These notes report only estimates from a machine-learned model of what the named methods would give, not calculations or measurements. Some random noise has been added.

In surrogate r2SCAN+rVV10, the film-substrate work of separation (including relaxation, with the impurity remaining on the surface where it is more stable) associated with strontium(001) in contact with Zr-terminated zirconium diboride (0001) across an interface containing chlorine at 1.50 monolayer coverage (remark: this method has passed no lab check, and failed one on pairs that react) is about 0.8 J/m2.
We report the surrogate r2SCAN+rVV10 work of separation after relaxation for tungsten(110) on β-gallia-type gallium oxide (100) with 0.60 ML of zirconium trapped beneath the film (remark: this method failed a lab check: a work of adhesion's change between two substrates) as 2.91 J/m2.
Next is cerium(111) in contact with Sr-terminated strontium hafnate (101) across an interface containing zirconium at an areal density of 11.3 nm^-2 (remark: not checked against measurements), where surrogate r2SCAN meta-GGA puts the work of adhesion (energy per area to part the interface into relaxed surfaces, leaving the impurity where the energy is lower) at 2.01 J/m2.
Turning to iridium(001) on rutile-type titanium dioxide (100) with 1.1e15 nitrogen atoms per square centimetre between them (remark: this method failed a lab check: a work of adhesion's change between two substrates), the surrogate r2SCAN+rVV10 interfacial work of separation (both surfaces relaxed, impurity retained by the one that binds it more strongly) amounts to about 0.4 J/m2.
For the palladium(111)/molybdenum dioxide (-101) boundary decorated with 11.1 carbon atoms per square nanometre (remark: this method has passed no lab check, and failed one on pairs that react), surrogate r2SCAN+rVV10 gives the film-substrate work of separation (including relaxation, with the impurity remaining on the surface where it is more stable) as about 1.6 J/m2.
